Surrogate-model predictions

Task: estimate the ML-r²SCAN+rVV10 result for NdS(100) on a rhombohedral GeTe(11-20) substrate (remark: this method failed a lab check: work of separation).
Answer: interfacial work of separation 0.86 J m⁻²